Estimates from a network trained on simulations (not first-principles results)

1. CdC₄N₂H₄Cl₂ [C2/m], substitutional Ge impurity at the Cl site (Ge_Cl): ML-HSE06 (remark: further charges may be stable) ε(+1/0) − E_v 1.8 eV
2. Ag₂CdZn₃Ga₂S₈ [P1], substitutional Al impurity at the Zn site (Al_Zn): ML-HSE06 (remark: further charges may be stable) ε(+1/0) − E_v 2.7 eV
3. DyHo3Al12C12 [P1], C vacancy: ML-r2SCAN with HSE06 band edges (remark: further charges may be stable; 4f levels left out) ε(+1/0) − E_v 0.9 eV
4. Hf₂N₂S [Immm], substitutional P impurity at the S site (P_S): ML-r2SCAN with HSE06 band edges (remark: further charges may be stable) ε(+1/0) − E_v 0.6 eV